Surrogate-model predictions

Pna21 CdP2(110) on P3121 GeO2(10-10) | ML-estimated r²SCAN+rVV10 | ideal work of separation (W_sep) 1.6 J/m2
MgCu2-type YPt2 (111) with a β-DyH2 (111) overlayer | ML-estimated r²SCAN+rVV10 | ideal work of separation (W_sep) 2.5 J/m2
V (110) on a Bi2O3 (−101) (bismite type) substrate | ML-estimated r²SCAN+rVV10 (remark: this method failed a lab check: a work of adhesion's change between two substrates) | separation work 3.2 J/m2
Imma BaAg2(011) on I41md NbP(001) | ML-estimated r²SCAN+rVV10 | ideal work of separation (W_sep) 1.9 J/m2
face-centered cubic Al (100) with a cubic LaPt2 (110) overlayer | ML-estimated r²SCAN+rVV10 | ideal work of separation (W_sep) 3 J/m2
P6/mmm NdGa2(0001) on Fm-3m Na2Te(111) | ML-estimated r²SCAN+rVV10 (remark: this method failed a lab check: work of separation) | ideal work of separation (W_sep) 0.7 J/m2
tetragonal AgTaF6 (110) with a cubic YbHg (100) overlayer | ML-estimated r²SCAN+rVV10 (remark: this method failed a lab check: work of separation) | ideal work of separation (W_sep) 2.2 J/m2
hexagonal BaAgSb (0001) with a trigonal PtSe2 (0001) overlayer | ML-estimated r²SCAN+rVV10 (remark: this method failed a lab check: work of separation) | ideal work of separation (W_sep) 0.6 J/m2
WC-type ZrTe (10-10) with a hexagonal WC (10-11) overlayer | ML-estimated r²SCAN+rVV10 | ideal work of separation (W_sep) 1.7 J/m2
orthorhombic KCuO2 (010) with an orthorhombic Ta5B6 (010) overlayer | ML-estimated r²SCAN+rVV10 (remark: this method failed a lab check: work of separation) | ideal work of separation (W_sep) 0.5 J/m2
I4/mmm WSi2(110) on R-3 MgTiO3(0001) | ML-estimated r²SCAN+rVV10 (remark: this method failed a lab check: work of separation) | ideal work of separation (W_sep) 0.9 J/m2
distorted antiperovskite Ca3AsN (110) with a rhombohedral CdCl2 (0001) overlayer | ML-estimated r²SCAN+rVV10 | ideal work of separation (W_sep) 0.6 J/m2